Surrogate-model predictions

At the ML-predicted HSE06 level, the complex formed by a N self-interstitial and Mg replacing Al in aluminum nitride (AlN) (remark: shallow levels aren't counted) shows a (-/2-) double acceptor level above the valence band of 3.46 eV.
At the ML-HSE06 level, the complex formed by Zn replacing Zr and N replacing O in zircon-type ZrSiO$_{4}$ shows an association energy (positive = bound) for N$_{O}^{×}$ + Zn$_{Zr}$′′ ⇌ (N$_{O}$-Zn$_{Zr}$)′′ of 0.3 eV.
At the estimated r2SCAN level, interstitial Au diffusion in Ge (singly positive) shows a migration barrier of 0.17 eV.
According to surrogate HSE06, the complex formed by Nb replacing Mg and Al replacing Mg in magnesium oxide (MgO) (remark: shallow levels aren't counted) has an acceptor ionization energy (0/-) of 6.47 eV.
According to ML-estimated HSE06, the complex formed by S replacing O and an Al-on-O antisite defect in alpha-Al$_{2}$O$_{3}$ [R-3c] has an association energy (positive = bound) for Al$_{O}^{•}$ + S$_{O}^{×}$ ⇌ (Al$_{O}$-S$_{O}$)$^{•}$ of 1.34 eV.
At the ML-predicted HSE06 level, the complex formed by N replacing O and I replacing O in monoclinic Ga$_{2}$O$_{3}$ (remark: shallow levels aren't counted) shows a (3+/2+) triple donor level below the conduction band of 3.52 eV.
According to surrogate HSE06, the complex formed by Ti replacing W and Al replacing W in 2H-WSe$_{2}$ has an association energy (positive = bound) for Fermi level at the valence band maximum of 0.34 eV.
According to ML-predicted HSE06, the complex formed by S replacing N and K replacing Si in Si$_{2}$N$_{2}$O [Cmc2$_{1}$] has an association energy (positive = bound) for K$_{Si}$′ + S$_{N}^{•}$ ⇌ (K$_{Si}$-S$_{N}$)$^{×}$ of 2.39 eV.